# Machine-learning estimates for known or invented materials

We ran ML-HSE06 on H_i in rubidium metavanadate [Cm, no. 8] (remark: further charges may be stable) and found that its transition level above valence band (+1/0) is 2.43 eV.
We ran ML-r2SCAN with HSE06's shift on amorphous Si–Hf–O (30.7 at.% Si, 2.7 at.% Hf and 66.7 at.% O) (remark: a learned potential made the glass; this method failed a lab check) and found that its predicted Tauc gap is 6.83 eV.
When MgRuNiO6 [P-31c] is calculated with ML-r2SCAN, the bulk modulus is 140 GPa.
We ran ML-r2SCAN on Nb2BeIr [P21/m] and found that its shear modulus is 93 GPa.
We ran ML-r2SCAN on the (100) In4PbBi3 surface [I4/mcm, no. 140] and found that its work function is 4.09 eV.
When monolayer MoSi2N4 on PtTe is calculated with ML-r2SCAN+rVV10, the unrelaxed work of separation is 0.30 J/m².
We ran ML-r2SCAN and r2SCAN+rVV10 on Ba3MgTe2S3 [P6_3/m, no. 176] and found that its static permittivity is 12.1.
We ran ML-r2SCAN with HSE06 band edges on interstitial Na in Cu2GeS3 [Cc] (in the growth that favours it most) (remark: further charges may be stable) and found that its formation energy with Fermi level in mid gap is 1.98 eV.
We ran ML-r2SCAN on the interface between In3Sn and a-HfO2 (remark: a learned potential made the glass) and found that its unrelaxed work of separation is 0.46 J/m².
When Sc5Ni4Si10 [P4/mbm, no. 127] is calculated with ML-PBEsol, the phonon-limited resistivity at 300 K is 52 μΩ cm.
We ran ML-r2SCAN with HSE06 band edges on Ni on Zn's site in CdZnS2 [Pna21] (remark: further charges may be stable) and found that its transition level above valence band (+1/0) is 0.44 eV.
We ran ML-HSE06 on Sm on Sc's site in ScVO2(SeO3)2 [P21/c] (remark: further charges may be stable; 4f levels left out) and found that its transition level above valence band (+1/0) is 0.61 eV.
When amorphous Co62Sc38 oxide is calculated with ML-r2SCAN with HSE06's shift (remark: a learned potential made the glass; this method failed a lab check), the predicted Tauc gap is 3.97 eV.
We ran ML-r2SCAN on Ba2BeGe21N30 [Pc, no. 7] and found that its electronic permittivity by r2SCAN is 4.90.
When amorphous Ge6Se85Te9 is calculated with ML-r2SCAN+rVV10 (remark: a learned potential made the glass), the Young's modulus is 12.6 GPa.
We ran ML-r2SCAN on the (001) ordered Mn3Ge0.5Si0.5 surface [P4/mmm, no. 123] and found that its surface energy is 1.73 J/m2.
When Sr3RhO6 [P21/c] is calculated with ML-HSE06, the predicted band gap is 1.52 eV.
When Ti2Ag [Fd-3m, no. 227] is calculated with ML-r2SCAN, the energy of formation is 0.06 eV/atom.
When the junction between InAs and In0.6875Ga0.3125P on InP(001) is calculated with ML-HSE06+SOC (remark: this method failed a lab check), the hole barrier from the first layer into the second is 0.46 eV.
When amorphous Hf–Ge–O (27.7 at.% Hf, 5.7 at.% Ge and 66.7 at.% O) is calculated with ML-r2SCAN (remark: a learned potential made the glass), the static dielectric constant is 16.9.
We ran ML-r2SCAN+rVV10 with HSE06 band edges on monolayer ZrS3 on Ni(111) (remark: this method failed a lab check) and found that its electron barrier is 0.25 eV.
When amorphous Mg–Ge–Si–O (40.2 at.% Mg, 3.7 at.% Ge, 2.8 at.% Si and 53.3 at.% O) is calculated with ML-r2SCAN (remark: a learned potential made the glass), the static dielectric constant is 9.7.
We ran ML-r2SCAN+rVV10 on ThPtAu [P-6m2, no. 187] and found that its energy of formation is -0.98 eV/atom.
When Na3Sr2C6O6N6F [P63/m] is calculated with ML-HSE06, the electronic permittivity is 2.76.
We ran ML-r2SCAN+rVV10 on amorphous AsPSe (atomic ratio As:P:Se = 9:24:67) (remark: a learned potential made the glass) and found that its density is 3.91 g/cm³.
When Mg on Al's site in AlICl6 [P21] is calculated with ML-DD-RSH-CAM (remark: further charges may be stable), the transition level above valence band (0/-1) is 2.12 eV.
We ran ML-r2SCAN+rVV10 on amorphous GaSiNH (atomic ratio Ga:Si:N:H = 43:24:16:17, mass density 2.327 g cm⁻³) (remark: a learned potential made the glass) and found that its formation energy is -0.12 eV/atom.
We ran ML-r2SCAN+rVV10 on the (0001) Na2CeP2 surface [P-3m1, no. 164] and found that its ionization energy is 2.84 eV.
When the junction between GaSb and In0.0625Al0.9375As on In0.6875Ga0.3125As(001) is calculated with ML-HSE06+SOC (remark: this method failed a lab check), the electron barrier from the first layer into the second is -0.25 eV.
When V_Al^{0} in Mg4Al23 [P6_3/mmc, no. 194] (in the aluminum-rich limit) is calculated with ML-r2SCAN, the defect formation energy is 0.22 eV.
When Cs14Na2La7MoAs4O28 [R-3, no. 148] is calculated with ML-r2SCAN, the mean electron mass is 3.6 m_e.
When Ba in Al at 400 K is calculated with ML-r2SCAN, the free energy of segregation to grain boundaries is -2.27 eV.